1. ScSn3P10W3 (space group #194): ML-r2SCAN reflectance (650 nm) 47.1 %
2. C8H4N2S2 (space group Cm): ML-HSE06 estimated band gap with spin-orbit coupling 3.81 eV
3. Sn5Au4In (space group #123): ML-r2SCAN daylight through a 10 nm film 17.3 %
4. Y2Zn4Bi3Ge (space group #115): ML-r2SCAN width of hyperbolic range 0.112 eV
5. Er3O2F5 (space group Pnma): ML-r2SCAN transverse sound speed 2.63 km/s
6. Ba3Sn3N4 (space group P21/c): ML-r2SCAN longitudinal sound speed 3.75 km/s
7. Na2MnO2 (space group #164): ML-r2SCAN+U electron mass (along c) 0.37 m_e
8. Rb2TlInReO6 (space group #26): ML-r2SCAN + SOC valence spin splitting 1.03 meV
9. TiF4 (space group #136): ML-r2SCAN+U+rVV10 shifted to the HSE06 gap refractive index at 589 nm (across c) 1.63
10. NaSr2Si3O8(OH) (space group #2): ML-r2SCAN elastic constant (C11) 146 GPa
11. La8PdIn2 (space group #71): ML-r2SCAN volume 32.0 Å³/atom
12. U5Co11Ni6 (space group #225): ML-r2SCAN largest atomic moment 1.83 μB
13. ZrNiAg5 (space group P4/mmm): ML-r2SCAN mean interband ε2 from 800 to 2500 nm 34.5
14. Cs3P6N11 (space group #213): ML-r2SCAN r2SCAN gap without the coupling 4.53 eV
15. CaTiO3 (space group R3c): ML-r2SCAN shifted to the HSE06 gap estimated onset above band gap 0.107 eV
16. Fe4NiIr2 (space group R-3m): ML-r2SCAN interband ε2 (0.5 eV) 68
17. BaUTaO6 (space group #163): ML-r2SCAN+U shifted to the HSE06 gap refractive index at 589 nm (across c) 1.99
18. Cd2(BO3)(OLi) (space group #4), temp. 300 K: ML-r2SCAN heat capacity weighted anharmonic linewidth percent of frequency 3.41
19. LaScAuSi3 (space group #69): ML-r2SCAN (remark: probably metallic, and in good metals electrons carry most of the heat) minimum lattice thermal conductivity 0.87 W/(m K)
20. RbTlReF6 (space group P-31c): ML-r2SCAN shifted to the HSE06 gap refractive index at 589 nm (along c) 1.56
21. Si1−xGex (x = 0.0625)/AlAs, (001) orientation, at the in-plane lattice constant of Ge: ML-HSE06 + SOC estimated second layer's gap 1.79 eV
22. monoclinic Ni3Sn4(001)/hexagonal Zr5Si3(10-10) stack, lattice match 3: ML-r2SCAN+rVV10 contact potential 0.81 eV
23. Cu2CdAl2S5 (space group #8): ML-r2SCAN distance to the next valence band 0.251 eV
24. Ta5Mn6Al (space group #71): ML-r2SCAN mean interband ε2 from 800 to 2500 nm 21.6
25. Ca3LaMgZn2Pd (space group #225): ML-r2SCAN states at the Fermi level 0.681 per eV per atom
26. Ca6B4As3P5 (space group #217), temp. 300 K: ML-r2SCAN+rVV10 lattice thermal conductivity in 100 nm grains 1.54 W/(m K)
27. BaPd8P4 (space group I4/m): ML-r2SCAN vibrational free energy (298 K) -28 meV/atom
28. In2Ru2O7 (space group Fd-3m): ML-HSE06, of the electrons alone, at long wavelengths refractive index 2.56
29. bcc Na(110)/monoclinic ScNbO4(010) stack: ML-r2SCAN+rVV10 shortest distance across 2.30 Å
30. AgBS2 (space group #12): ML-HSE06 electronic polarisability 10.7 Å³ per formula unit
31. KDyTe2 (space group #166): ML-r2SCAN+rVV10 Young's modulus 51 GPa
32. MnSSi (space group #62): ML-r2SCAN distance to the next conduction band 0.04 eV